Machine-learning estimates, not calculations

crystal  symmetry  system  functional  remark  result
wurtzite ZnO  P63mc  Y on Zn's site next to interstitial H  ML-HSE06  shallow levels aren't counted  +2/0 ionization level above the VBM 2.45 eV
diamond cubic Si  -  interstitial C next to interstitial Mn  ML-predicted HSE06  shallow levels aren't counted  ε(0/-1) referenced to the valence band edge 1.04 eV
monoclinic HfO2  -  Mg occupying one Hf site in the first coordination shell of one P atom in place of a host Hf atom  ML-HSE06  shallow levels aren't counted  location of ε(-1/-3) above the valence band edge 4.46 eV
diamond-cubic Ge  -  Cd on Ge's site next to Ga on Ge's site  ML-predicted HSE06  shallow levels aren't counted  -2/-3 level, VBM-referenced 0.56 eV
C  Fd-3m  missing C atom beside Ag substituting for C  surrogate HSE06  shallow levels aren't counted  transition level above valence band (+1/0) 0.96 eV
cubic CaF2  -  one Hf atom in place of a host Ca atom in the first coordination shell of Li at an interstitial site  surrogate HSE06  shallow levels aren't counted  ε(0/-1) above the valence band maximum 9.13 eV
bulk 2H-MoS2  -  Nb on Mo's site next to a vacancy of Mo  ML-HSE06  shallow levels aren't counted  transition level above valence band (0/-1) 0.13 eV
zinc-blende GaP  F-43m  nearest-neighbor pair of an extra, interstitial chlorine atom and yttrium in place of one gallium atom  estimated HSE06  shallow levels aren't counted  (+1/0) level measured from the valence band maximum 1.1 eV
cubic Y2O3  Ia-3  Ga on Y's site next to a vacancy of Y  ML-predicted HSE06  shallow levels aren't counted  0/-1 level relative to the VBM 1.92 eV
hexagonal La2O3  -  Ti occupying one La site with Sr occupying one La site as its nearest neighbour  surrogate HSE06  shallow levels aren't counted  energy of the -1/-2 transition above the valence band top 4.55 eV
monoclinic ZrO2  -  N occupying one O site in the first coordination shell of the W-on-Zr substitution  surrogate HSE06  shallow levels aren't counted  E(+1/0) − E_VBM 3.46 eV
2H-WS2  P63/mmc  indium atom occupying a tungsten site next to a carbon interstitial  estimated HSE06  shallow levels aren't counted  transition level above valence band (+1/0) 0.09 eV
rhombohedral perovskite LaAlO3  -  substitutional C on the O site with Ga substituting for La as its nearest neighbour  surrogate HSE06  shallow levels aren't counted  ε(-2/-4) referenced to the valence band edge 5.1 eV
alpha-GaN  -  Re on Ga's site next to interstitial Cr  ML-estimated HSE06  shallow levels aren't counted  +3/+2 ionization level above the VBM 0.7 eV
bixbyite In2O3  Ia-3  Ti on In's site next to interstitial vanadium (V, which isn't a vacancy)  estimated HSE06  shallow levels aren't counted  (+4/+3) thermodynamic transition level above the valence band edge 1.75 eV
4H-SiC  -  Au_Si substitution paired with titanium in place of one silicon atom  surrogate HSE06  shallow levels aren't counted  ε(0/-1) − E_V 0.78 eV
HfZrO4  Pc  complex of substitutional In on the Hf site and the C-on-Zr substitution at nearest-neighbour separation, an ordered alloy  ML-predicted HSE06  shallow levels aren't counted  location of ε(0/-1) above the valence band edge 1.16 eV
wurtzite AlN  -  K at an interstitial site in the first coordination shell of Fe occupying one Al site  ML-predicted HSE06  shallow levels aren't counted  thermodynamic charge transition level (+1/0) from the valence band 2.57 eV
rutile TiO2  -  nearest-neighbor pair of a Fe interstitial and Ni replacing a Ti atom  ML-predicted HSE06  shallow levels aren't counted  thermodynamic charge transition level (+3/+2) from the valence band 0.72 eV
low quartz (SiO2)  -  nearest-neighbour configuration of C on the Si sublattice and one Sc atom in place of a host Si atom  ML-estimated HSE06  shallow levels aren't counted  transition level above valence band (+1/0) 0.69 eV
cubic CeO2  -  Nb on the Ce site paired with Ta substituting for Ce  surrogate HSE06  shallow levels aren't counted  0/-1 ionization level above the VBM 3.4 eV
β-Ga2O3  -  nearest-neighbor pair of a missing Ga atom and I replacing an O atom  ML-HSE06  shallow levels aren't counted  transition level for +2/+1 relative to the VBM 1.54 eV
rock-salt MgO  -  Na on Mg's site next to Nb on Mg's site  ML-HSE06  shallow levels aren't counted  E(+1/0) − E_VBM 4.08 eV
HfSiO4  I41/amd  Be_Hf-V_Si complex  ML-HSE06  shallow levels aren't counted  ε(0/-1) referenced to the valence band edge 1.66 eV
zinc-blende CdTe  -  Hf_Cd-Si_Cd complex  estimated HSE06  shallow levels aren't counted  +4/+2 level, VBM-referenced 0.7 eV
zinc-blende InP  -  B on In's site next to Cl on P's site  ML-HSE06  shallow levels aren't counted  +2/0 level, VBM-referenced 1.05 eV
crystalline InGaZnO4, with Ga and Zn ordered in rows  -  La replacing a Ga atom paired with an extra, interstitial Na atom  estimated HSE06  shallow levels aren't counted  position of the +2/+1 level above the VBM 0.07 eV
α-Al2O3  -  C on the Al sublattice and the Na_i defect on neighbouring sites  surrogate HSE06  shallow levels aren't counted  (+2/+1) level measured from the valence band maximum 4.33 eV
rutile SnO2  -  Co_i defect next to a single Be atom replacing Sn  estimated HSE06  shallow levels aren't counted  +2/+1 level relative to the VBM 0.31 eV
β-Si3N4  -  nearest-neighbour pair of Sc occupying one Si site and K occupying one Si site  surrogate HSE06  shallow levels aren't counted  ε(0/-1) above the valence band maximum 1.39 eV
zinc-blende GaAs  F-43m  La on Ga's site next to Re on Ga's site  ML-HSE06  shallow levels aren't counted  ε(+2/+1) referenced to the valence band edge 0.26 eV
litharge-type SnO  -  vacant Sn site beside a S_O substitution  surrogate HSE06  shallow levels aren't counted  ε(0/-1) − E_V 0.36 eV